MgCoGaO₄ (space group Imma, orthorhombic) by ML-HSE06, on the structure from r²SCAN → optical permittivity ε_opt 4.05
In₀.₃₇₅Al₀.₆₂₅As₀.₄₃₇₅Sb₀.₅₆₂₅–GaAs₁₋ₓSbₓ (x = 0.625) heterointerface on a (001) InAs substrate by ML-HSE06 + SOC (remark: this method failed a lab check) → band offset CBM(GaAs₀.₃₇₅Sb₀.₆₂₅) − CBM(In₀.₃₇₅Al₀.₆₂₅As₀.₄₃₇₅Sb₀.₅₆₂₅) -0.52 eV
film of CaCO₃(10-14) on polar orthorhombic ZrO₂(100) by ML-r²SCAN+rVV10 (remark: this method failed a lab check) → separation work 1.25 J/m^2
Ba₀.₄₆Ge₀.₃₈As₀.₁₆ glass by ML-r²SCAN with HSE06's shift (remark: a learned potential made the glass; this method failed a lab check) → estimated Tauc bandgap E_g 1.61 eV
amorphous In63Si17Ga13W7 oxide by ML-r²SCAN+rVV10 (remark: a learned potential made the glass) → dens. 5.98 g/cm3
InₓAl₁₋ₓN (x = 0.3125)–InₓAl₁₋ₓN (x = 0.125) heterointerface on a (0001) AlN substrate by ML-HSE06 + SOC (remark: this method failed a lab check) → band offset CBM(In₀.₁₂₅Al₀.₈₇₅N) − CBM(In₀.₃₁₂₅Al₀.₆₈₇₅N) 0.91 eV
NaBr·H₂O (space group Cmcm, orthorhombic), interstitial Na (Naᵢ) diffusion, ion charge: 1, path: the easiest by ML-r²SCAN on a learned potential's paths → E_mig 0.21 eV
(30-2) Ru₇Co₃Ir₁₀ surface (space group P2/m, monoclinic) by ML-DFT-PBEsol → work function φ 5.32 eV
Ba₀.₅Sr₀.₅Zr₀.₂₅Ge₀.₇₅O₃–NaSbO₃ heterointerface on a (001) SrTiO₃ substrate by an ML model of a dielectric-dependent hybrid + SOC (remark: this method failed a lab check) → band offset CBM(NaSbO₃) − CBM(Ba₀.₅Sr₀.₅Zr₀.₂₅Ge₀.₇₅O₃) -1.89 eV
AgW₃S₆ (space group P6₃22, hexagonal), V_Ag[0] center, Ag-rich by ML-DFT-r2SCAN → formation enthalpy 0.40 eV
CuVO(AsO₄) (space group Pnma, orthorhombic) by ML-DFT-r2SCAN → valence-band hole effective mass 10.1 m_0
Zn₃Mg/Al₂O₃ gate stack by ML-DFT-r2SCAN (remark: a learned potential made the glass) → unrelaxed W_sep 1.35 J/m^2
MgCd₃Te₈ (space group R-3, rhombohedral) by ML-HSEsol → optical permittivity ε_opt 11.0
Rb₄LiSn₈TeBr₃Cl₁₆ (space group P1, triclinic) by ML-HSEsol → static dielectric constant κ 21.3
silicon potassium oxynitride glass (Si₀.₅₇K₀.₄₃O₀.₅₆₈N₀.₅₂₅) by ML-r²SCAN with HSE06's shift (remark: a learned potential made the glass; this method failed a lab check) → estimated Tauc bandgap E_g 4.29 eV
Te₀.₈₄Mg₀.₁₆ glass by ML-r²SCAN+rVV10 (remark: a learned potential made the glass) → tensile modulus 22.5 GPa
Dy₀.₆Si₀.₄O₁.₇ on top of single-layer MoS₂ by ML-r²SCAN with hybrid band edges (remark: a learned potential made the glass; this method failed a lab check; 4f levels left out) → conduction band discontinuity (Dy₀.₆Si₀.₄O₁.₇ relative to MoS₂) 3.16 eV
TiAl on Si(001), with segregated Mg by ML-DFT-r2SCAN → γ_int 0.53 J/m^2
amorphous As47Sb21Te32 by ML-r²SCAN+rVV10 (remark: a learned potential made the glass) → formation energy 0.10 eV/atom
amorphous Mo89Hf6Ta5 by ML-DFT-r2SCAN (remark: a learned potential made the glass) → formation energy 0.29 eV/atom
La8RuCu2 (space group C2/m) by ML-DFT-r2SCAN → estimated band-gap energy 0.00 eV
amorphous As32S21Se22Hf25 by ML-r²SCAN with HSE06's shift (remark: a learned potential made the glass; this method failed a lab check) → estimated Tauc bandgap E_g 1.83 eV
InGaP₂(001) with a Pd₃P overlayer by ML-r²SCAN with HSE06 band edges (remark: this method failed a lab check) → n-type Schottky barrier height 0.93 eV
(100) Na₃CoO₄ surface (space group Pmn2₁, orthorhombic) by an ML model of the study of adsorption in HSE06+D4 (starting from r²SCAN's structures) → E_ads(H) from HSE06+D4 -1.92 eV